## amorphous Fe56B23Al16Sc5
ML-r²SCAN results
remark: a learned potential made the glass; the modulus is about 15% above a fully relaxed glass's
Young's modulus: 161 GPa

## amorphous Al46Si41Zr13 oxide
ML-r²SCAN+rVV10 results
remark: a learned potential made the glass
Young's modulus: 100 GPa

## a-Se-Sb-Ba (20 at.% Sb and 9 at.% Ba, balance Se)
ML-r²SCAN+rVV10 results
remark: a learned potential made the glass
Young's modulus: 19 GPa

## amorphous hafnium aluminum niobium oxide (Hf0.39Al0.31Nb0.3O1.995)
ML-r²SCAN+rVV10 results
remark: a learned potential made the glass
Young's modulus: 125 GPa

## amorphous Ti78Sc22 oxynitride with 50% N
ML-r²SCAN+rVV10 results
remark: a learned potential made the glass
Young's modulus: 158 GPa

## amorphous Ni62W28B10
ML-r²SCAN results
remark: a learned potential made the glass; the modulus is about 15% above a fully relaxed glass's
Young's modulus: 170 GPa

## a-S-Te-Al (21 at.% Te and 10 at.% Al, balance S)
ML-r²SCAN+rVV10 results
remark: a learned potential made the glass
Young's modulus: 16 GPa

## a-ZrAlON (25.3 at.% Zr, 15.5 at.% Al, 29.6 at.% O and 29.6 at.% N)
ML-r²SCAN+rVV10 results
remark: a learned potential made the glass
Young's modulus: 155 GPa

## a-LaSiSrON (26.9 at.% La, 11.4 at.% Si, 2.4 at.% Sr, 46.2 at.% O and 13 at.% N)
ML-r²SCAN+rVV10 results
remark: a learned potential made the glass
Young's modulus: 80 GPa

## amorphous Al69Co31 oxide
ML-r²SCAN+rVV10 results
remark: a learned potential made the glass
Young's modulus: 148 GPa

## amorphous zinc tungsten gallium oxide (Zn0.72W0.16Ga0.12O1.38)
ML-r²SCAN+rVV10 results
remark: a learned potential made the glass
Young's modulus: 77 GPa

## amorphous Hf62Al38 oxynitride with 50% N
ML-r²SCAN+rVV10 results
remark: a learned potential made the glass
Young's modulus: 169 GPa